These calculated values have been blurred a little, so none is exact

compound, system, method, result
monoclinic HfO2, complex of W at a Hf site and a vacancy on the O site, approximate HSE06, ε(+3/+2) above the valence band maximum 3.5 eV
4H-SiC, Be_Si-N_C complex, approximate HSE06, location of ε(0/-1) above the valence band edge 0.21 eV
diamond cubic Si, nearest-neighbor pair of Sn in place of one Si atom and substitutional Ga on the Si sublattice, approximate HSE06, (0/-1) level measured from the valence band maximum -0.01 eV
w-AlN, Zn replacing an Al atom next to a vacancy on the N site, approximate HSE06, position of the +2/+1 level above the VBM 1.29 eV